These calculated values have been blurred a little, so none is exact.

If you need the work of adhesion W_adh for rigid separation for 1L HfSe2 in contact with In(001), approximate r2SCAN+rVV10 gives 0.59 J/m2.
The short answer is that the approximate r2SCAN meta-GGA diffusion activation energy Q for vacancy-mediated zinc diffusion on the iridium sublattice in iridium (Ir) is about 3.86 eV.
With approximate r2SCAN+rVV10 with HSE06 band edges, the conduction band offset of MgF2 with respect to MoSe2 for tetragonal MgF2(101) on a hexagonal MoSe2(0001) substrate is about 2.74 eV.
With the approximate r2SCAN+rVV10 with HSE06 band edges functional, the conduction band offset of Pr2O2S with respect to MgCN2 for trigonal Pr2O2S(01-11) on a rhombohedral MgCN2(01-12) substrate (remark: 4f levels left out) works out to about -0.91 eV.
The work of separation W_sep obtained with approximate r2SCAN+rVV10 for cubic Dy2O3(110) on monoclinic Lu2WO6(001) is 2.64 J/m2.
The approximate r2SCAN meta-GGA functional places the pair binding energy (energy cost of separating the pair) for (C_O–Mg_Hf)^4+ formed from C_O^6+ + Mg_Hf^2- for a carbon-for-oxygen substitution adjacent to a magnesium-for-hafnium substitution in ordered Hf0.5Zr0.5O2 (Pc, monoclinic, alloy with ordered site occupancy) (remark: the host may rearrange around C_O–Mg_Hf(+4); C_O–Mg_Hf(+4) may not be converged; the host may rearrange around C_O(+6); C_O(+6) may not be converged) at about 2.85 eV.
The predicted [0 0 1] migration barrier for fluorine diffusing interstitially in hafnium(IV) silicate (HfSiO4) (I4_1/amd, tetragonal, zircon-type, q = -1), using approximate r2SCAN meta-GGA, is about 0.4 eV.
With approximate HSE06 + SOC, the valence band offset of In0.5625Ga0.4375Sb with respect to In0.9375Ga0.0625As0.25Sb0.75 for the Ga0.4375In0.5625Sb–In0.9375Ga0.0625As0.25Sb0.75 heterointerface, (110) orientation, at the in-plane lattice constant of InP0.375Sb0.625 (remark: a layer has next to no gap) is about 0.00 eV.
When an yttrium-for-zirconium substitution adjacent to the hydrogen interstitial in monoclinic zirconium(IV) oxide (P2_1/c, monoclinic) is treated with approximate HSE06 hybrid DFT, the pair binding energy (energy cost of separating the pair) for neutral defects is about 4.62 eV.
For the conduction band offset of MgPdF6 with respect to RuAl2 of rhombohedral MgPdF6(01-12) on a TiSi2-type RuAl2(001) substrate, approximate r2SCAN+rVV10 with HSE06 band edges yields 0.80 eV.
We consider Cu as an interstitial at the interface of Al0.5Ga0.5As on GaAs(001) (1.56×10¹⁴ per cm²), for which the approximate r2SCAN meta-GGA energy change on moving the impurity from the interior of GaAs to the interior of Al0.5Ga0.5As is -0.10 eV.
